Estimates, from a fitted model

ML-estimated band gap energy [eV]:
Fe2Sn3P3IrO14: 2.3
Cu0.01Bi1.9Sb0.1Se2S [Pnma]: 0.78
Sm3W(FO2)3: 3.9
Lu2TiPdO6: 1.7
BeSn0.2Ge0.8Sb2: 0.58
Na12Mg3In4Si6S23: 3.0
ZrFeO3: 2.1
NaSnAsSe4: 1.7